Calculated results with some random noise added

zinc-blende InP, silicon–nitrogen defect pair (Si_In–N_P); approximate hybrid DFT (HSE06) (remark: at or just beyond a band edge in HSE06); (+1/0) level's depth below the conduction band minimum 0.6 eV
zinc-blende SiGe (space group F-43m), As on Si's site next to a vacancy of Si, an ordered alloy; approximate hybrid DFT (HSE06) (remark: As_Si–v_Si(-2) can rearrange into a lower defect; As_Si–v_Si(-3) can rearrange into a lower defect); (−2/−3) level's depth below the conduction band minimum 0.81 eV
m-O2Zr, vacancy–tantalum defect pair (V_O–Ta_Zr); approximate hybrid DFT (HSE06); (+3/+2) level's depth below the conduction band minimum 1.67 eV
monoclinic HfO2 (space group P2_1/c, #14), yttrium–lanthanum defect pair (Y_Hf–La_Hf); approximate hybrid DFT (HSE06) (remark: the host may rearrange around La_Hf–Y_Hf(0)); (0/−2) level's depth below the conduction band minimum 4.25 eV
bixbyite In2O3, zirconium–molybdenum defect pair (Zr_In–Mo_In); approximate hybrid DFT (HSE06); (+3/+2) level's depth below the conduction band minimum 1.1 eV
ordered Hf0.5Zr0.5O2 (space group Pc, #7), scandium–lanthanum defect pair (Sc_Hf–La_Hf), chemically ordered alloy; approximate hybrid DFT (HSE06) (remark: the host may rearrange around La_Hf–Sc_Hf(+2); the host may rearrange around La_Hf–Sc_Hf(+1)); (+2/+1) level's depth below the conduction band minimum 4.91 eV
hexagonal La2O3 (space group P-3m1, #164), strontium–fluorine defect pair (Sr_La–F_O); approximate hybrid DFT (HSE06); (+1/0) level's depth below the conduction band minimum 5.03 eV
zinc-blende GaP (space group F-43m), N on P's site next to a vacancy of P; approximate hybrid DFT (HSE06) (remark: N_P–v_P can rearrange into a lower defect); (+1/−1) level's depth below the conduction band minimum 1.14 eV